{"formula": "BCuSi", "sg": "P-62m", "xc": "ML-HSE", "estimated band gap [eV]": 0.00}
{"formula": "hexagonal WS2(0001) with a tetragonal CaO2(001) overlayer", "xc": "ML-r²SCAN+rVV10 with HSE06 band edges", "valence offset (film less substrate) [eV]": -1.04}
{"formula": "RbCs2SiF7", "sg": "Cmmm", "xc": "ML-HSE", "estimated band gap [eV]": 7.92}
{"formula": "Bi2Te2S", "sg": "R-3m", "case": "neutral Bi-site vacancy, Bi-rich growth conditions", "xc": "ML-r²SCAN+rVV10", "formation energy [eV]": 2.53}
{"formula": "FeCaOS", "sg": "Pnma", "xc": "ML-HSE", "electronic permittivity": 4.68}
{"formula": "Al3Ca3Ge2SbO14", "sg": "P321", "case": "Mn on the Sb site", "xc": "ML-HSE", "remark": "further charges may be stable", "transition level above valence band (0/-1) [eV]": 1.04}
{"formula": "I-4 ZnAl2Te4(100) on Pnma GeSe(100)", "xc": "ML-r²SCAN+rVV10 with HSE06 band edges", "valence offset (film less substrate) [eV]": -1.36}
{"formula": "Mg2Ge5N8", "sg": "P21/m", "case": "(010) surface", "xc": "ML-r²SCAN", "surface energy [J/m2]": 1.56}
{"formula": "PtIn2 contact on GaAs(100)", "xc": "ML-r²SCAN with HSE06 band edges", "remark": "this method failed a lab check", "electron barrier [eV]": 0.78}
{"formula": "Ba2YNbO6", "sg": "R-3", "xc": "ML-r²SCAN", "remark": "without LO-TO splitting", "highest zone-center phonon [cm-1]": 807}
{"formula": "amorphous Bi–Al–Ge–O (27.7 at.% Bi, 9.5 at.% Al, 2.4 at.% Ge and 60.5 at.% O)", "xc": "ML-r²SCAN with HSE06's shift", "remark": "a learned potential made the glass; this method failed a lab check", "estimated Tauc gap [eV]": 3.33}
{"formula": "Pd5TaTe2", "sg": "I4/mmm", "xc": "ML-r²SCAN", "shear modulus [GPa]": 23.5}
{"formula": "calcium metaphosphate", "sg": "C2/m", "xc": "ML-HSE", "electronic permittivity": 2.45}
{"formula": "KNaCrF6", "sg": "C2", "xc": "ML-r²SCAN+U+rVV10", "hole mass [m_e]": 27.6}
{"formula": "Na2Mg9Be2Se13", "sg": "Pmma", "xc": "ML-r²SCAN", "electronic permittivity by r2SCAN": 5.22}
{"formula": "TaLi2KS4", "sg": "Ama2", "xc": "ML-r²SCAN", "shear modulus [GPa]": 8.1}